## Na9Mg6Sc2Mo5O26 in P21
ML-r2SCAN+U and HSE06 results
electronic permittivity: 4.08

## AcAlO6SrTi in P4/nmm, Mg_i center
an ML model of the study of a defect (r2SCAN, against HSE06's band edges) results
remark: further charges may be stable
defect's formation energy in mid-gap, under the growth that favours it: 2.32 eV

## interface of InGaAs (In content 93.75%) with InAlP (In content 56.25%), (001) orientation, at the in-plane lattice constant of InAs
ML-HSE06 + spin-orbit coupling results
remark: this method failed a lab check
hole barrier from the first layer into the second: 0.30 eV

## amorphous Al21As21Ge8Se50
ML-hybrid DFT (HSE06) results
remark: a learned potential made the glass
estimated gap without tail states: 2.40 eV

## interface of GaAsSb (Sb content 12.5%) with ZnSTe (Te content 18.75%), (001) orientation, at the in-plane lattice constant of GaAs
ML-HSE06 + spin-orbit coupling results
remark: this method failed a lab check
electron barrier from the first layer into the second: 0.21 eV

## Sc4AsN2Te in P-6m2
ML-DFT (r2SCAN) results
plasma frequency: 3.37 eV

## AlGaIn2O6 in P-1
ML-DFT (r2SCAN) results
estimated band gap: 2.59 eV

## GeO6Ta2 in C2/c, Y_Ta center
an ML model of the study of a defect (r2SCAN, against HSE06's band edges) results
remark: further charges may be stable
defect's formation energy in mid-gap, under the growth that favours it: 1.71 eV

## Al3Ge2KO9 in P63/mmc, T = 300 K
ML-DFT (r2SCAN) results
isotopically pure lattice thermal conductivity: 7.5 W/(m K)

## IrGe(001) on BaSe3(001)
ML-r2SCAN+rVV10 with HSE06 band edges results
remark: this method failed a lab check
electron barrier: 0.71 eV

## Au2CuMg3 in P4/mmm
ML-r2SCAN, from the Fermi surface results
mean plasma frequency: 8.33 eV

## (71-1) Ag2Ga8Ir surface in C2/m
ML-DFT (r2SCAN) results
work function: 4.30 eV